Please note that all values here are machine-learned estimates of the indicated method's results, not actual calculations or measurements. Some random noise has been added.

For substitutional As on the Si site at the interface of TiGe₂ (C54) on Si(111) (remark: an idealized interface), the bulk-to-interface segregation energy expected from ML-predicted DFT-r2SCAN is about -0.5 eV.
At the ML-predicted DFT-r2SCAN level, the interface segregation energy for an interstitial Cr atom where CuAl₂ meets Si(100) (remark: an idealized interface) is -1.5 eV.
[ML-predicted DFT-r2SCAN] The best-site segregation energy for the Li_i defect at the interface between ScNi₂Ga and Si(110) (remark: an idealized interface) is -0.2 eV.
Applied to interstitial Mo at the buried interface of Hf₂La₂O₇-covered Si(100) (remark: an idealized interface; a learned potential made the glass), ML-predicted DFT-r2SCAN gives the interfacial segregation energy as 0.66 eV.
At the ML-predicted DFT-r2SCAN level, the interfacial segregation energy for substitutional Ge on the Si site at the plane of contact between Y₂In (relaxed from COD 1539401) and Si(100) (remark: an idealized interface) is about -0.4 eV.
For the interfacial dopant segregation energy of one Ni atom in an interstitial position at the Si(111) face beneath a layer of HfN (remark: an idealized interface), ML-predicted DFT-r2SCAN yields -1.4 eV.
Evaluating the interfacial segregation energy for an interface between SiO₁.₂₂N₀.₅₂ and Si(100) containing an interstitial Cl atom (remark: an idealized interface; a learned potential made the glass) with ML-predicted DFT-r2SCAN gives -4.12 eV.
Based on ML-predicted DFT-r2SCAN, the minimum segregation energy (interface minus semiconductor interior, at the most favourable site) for an interstitial H atom located at the Si(100)/Cr boundary (remark: an idealized interface) is estimated at -1.5 eV.
The ML-predicted DFT-r2SCAN functional places the bulk-to-interface transfer energy (dopant energy at the best interface site minus that in the semiconductor) for Te on a host lattice site at an interface site in the ReSi/Si(111) stack (remark: an idealized interface) at -1.09 eV.
Result for the Mg-on-Si substitution at the plane of contact between Ti₅Si₃ (Mn5Si3 type) and SiGe(100) (remark: an idealized interface), ML-predicted DFT-r2SCAN level, solute segregation energy (energy with the dopant at its preferred interface site less that with it in the semiconductor): -2.22 eV.
Question: For an extra O atom between lattice sites located at the Ge(100)/Cr boundary (remark: an idealized interface), what is the dopant segregation energy (positive if the dopant prefers the semiconductor interior to every interface site) in ML-predicted DFT-r2SCAN? Answer: -1.2 eV.
The segregation energy per dopant atom obtained with ML-predicted DFT-r2SCAN for one C atom in an interstitial position at the Y/Si(100) interface (remark: an idealized interface) is about -2.4 eV.
With ML-predicted DFT-r2SCAN, the segregation energy (best interface site versus semiconductor bulk, negative values favour pile-up) for an extra W atom between lattice sites at the interface of Si(100) with an overlayer of Er₅Si₃ (remark: an idealized interface) is -2.43 eV.
The ML-predicted DFT-r2SCAN prediction for the segregation energy of a substitutional Bi atom at the interface of Si(100) with an overlayer of Zr₀.₉Al₀.₁O₁.₉₅ (remark: an idealized interface; a learned potential made the glass) is about -0.3 eV.
The ML-predicted DFT-r2SCAN result for the segregation energy (negative when the best interface site is more stable than a site inside the semiconductor) of an interstitial Cr atom at the buried interface of CaBi₂-covered Si(100) (remark: an idealized interface) is -0.9 eV.
The ML-predicted DFT-r2SCAN number for the segregation energy (negative when the best interface site is more stable than a site inside the semiconductor) of one Te atom in place of a host Si atom at an interface site in the ZrGe₂/Si(100) stack (remark: an idealized interface) is about -1.97 eV.
